Estimated by a model fitted to DFT

| Formula | Method | Remark | Result |
|---|---|---|---|
| Pmmn RuB2(110) on Pnma Sr2Sn(100) | estimated r2SCAN+rVV10 | this method failed a lab check: work of separation | interface separation energy 1.44 J/m^2 |
| Ba$_2$Nb$_5$O$_9$(001)/FeB(210) interface | estimated r2SCAN+rVV10 | - | interface separation energy 1.65 J/m^2 |
| LaRh$_2$(111)/Cr$_3$C$_2$(001) interface | estimated r2SCAN+rVV10 | - | interface separation energy 3 J/m^2 |
| Sr$_2$Ge(001)/NaYS$_2$(10$\bar{1}$4) interface | estimated r2SCAN+rVV10 | - | interface separation energy 0.83 J/m^2 |
| WSi$_2$(001)/Nb$_5$Te$_4$(100) interface | estimated r2SCAN+rVV10 | - | interface separation energy 0.85 J/m^2 |
| Fm-3m HfN(100) on P6/mmm ZrB2(10-11) | estimated r2SCAN+rVV10 | - | interface separation energy 2.65 J/m^2 |
| Ta$_2$N(0001)/InSb(111)A interface | estimated r2SCAN+rVV10 | this method failed a lab check: work of separation | interface separation energy 2.95 J/m^2 |
| I41/amd Mo2N(001) on Pnma SrZrO3(010) | estimated r2SCAN+rVV10 | this method failed a lab check: work of separation | interface separation energy 2.48 J/m^2 |
| NiMnSb(100)/Ni$_3$P(110) interface | estimated r2SCAN+rVV10 | - | interface separation energy 3.01 J/m^2 |
| P42/mnm MnF2(100) on I4/mmm Ca4Sb2O(001) | estimated r2SCAN+rVV10 | - | interface separation energy 0.89 J/m^2 |
| Ga(010)–calcite-type CaCO$_3$(10$\bar{1}$4) interface | estimated r2SCAN+rVV10 | this method failed a lab check: a work of adhesion's change between two substrates | work of interfacial separation per unit area 0.48 J/m^2 |
| CrB$_4$(001)/TaB$_2$(0001) interface | estimated r2SCAN+rVV10 | - | interface separation energy 5.37 J/m^2 |
| P-3m1 MgBr2(0001) on P-3m1 SrMg2As2(0001) | estimated r2SCAN+rVV10 | - | interface separation energy 0.24 J/m^2 |
| β-Co(111)/BiOI(001) interface | estimated r2SCAN+rVV10 | this method failed a lab check: work of separation | interface separation energy 0.64 J/m^2 |
| I4/mmm NbPd3(112) on R-3c Al2O3(0001) | estimated r2SCAN+rVV10 | this method failed a lab check: work of separation | interface separation energy 1.72 J/m^2 |
| trigonal La$_2$O$_3$(0001)/DyCl$_3$(021) interface | estimated r2SCAN+rVV10 | - | interface separation energy 0.47 J/m^2 |
| Cu$_3$Al(001)/Pt(111) interface | estimated r2SCAN+rVV10 | - | interface separation energy 4.12 J/m^2 |
| Fd-3m C(111) on P-3m1 Ge2Sb2Te5(0001) | estimated r2SCAN+rVV10 | - | interface separation energy 1.16 J/m^2 |
| NiGe(001)/BaTe$_2$(112) interface | estimated r2SCAN+rVV10 | this method failed a lab check: work of separation | interface separation energy 1.04 J/m^2 |
| I4/mmm La2BiO2(103) on R-3m CdCN2(11-20) | estimated r2SCAN+rVV10 | this method failed a lab check: work of separation | interface separation energy 0.96 J/m^2 |
| Cu(111)/NiGe(001) interface | estimated r2SCAN+rVV10 | - | interface separation energy 2.67 J/m^2 |
| C2221 BaNb2O6(001) on P21/c TaON(111) | estimated r2SCAN+rVV10 | - | interface separation energy 1.76 J/m^2 |
| PdHg(101)/AlB$_2$(0001) interface | estimated r2SCAN+rVV10 | - | interface separation energy 2.78 J/m^2 |
| Pnma IrSi(010) on Pm-3m ThTe(111) | estimated r2SCAN+rVV10 | - | interface separation energy 3.12 J/m^2 |
| PdCu$_3$(110)/GaP(110) interface | estimated r2SCAN+rVV10 | this method failed a lab check: work of separation | interface separation energy 2.22 J/m^2 |
| Zr$_5$Te$_6$(11$\bar{2}$0)/tetragonal MoO$_2$(001) interface | estimated r2SCAN+rVV10 | - | interface separation energy 2.25 J/m^2 |
| Fm-3m TaN(100) on R-3m Bi2Te2S(0001) | estimated r2SCAN+rVV10 | this method failed a lab check: work of separation | interface separation energy 0.76 J/m^2 |
| KF(100)/IrF$_3$(10$\bar{1}$4) interface | estimated r2SCAN+rVV10 | - | interface separation energy 1.39 J/m^2 |
| MgAu(110)/CuAu(101) interface | estimated r2SCAN+rVV10 | - | interface separation energy 2.29 J/m^2 |
| P42/mnm CoGa3(111) on Cmce Ga(001) | estimated r2SCAN+rVV10 | - | interface separation energy 1.74 J/m^2 |
| P-3m1 HfTe2(0001) on Pm-3m YZn(100) | estimated r2SCAN+rVV10 | - | interface separation energy 1.63 J/m^2 |
| La(001)–B-terminated CuAl2-type W$_2$B(001) interface | estimated r2SCAN+rVV10 | this method has passed no lab check, and failed one on pairs that react | work of interfacial separation per unit area 3.09 J/m^2 |